# Predictions of a model fitted to DFT for known or invented materials (not first-principles results)

La0.5Bi0.5InO3/SrHfO3 on PbHfO3(001)
functional: an ML model of a dielectric-dependent hybrid + spin-orbit coupling
remark: this method failed a lab check
conduction band discontinuity ΔE<sub>c</sub> (positive if higher in SrHfO<sub>3</sub>): 1.35 eV

PtNb2O6 (P42/mnm)
functional: ML-r2SCAN+U
heat of formation: -2.29 eV atom⁻¹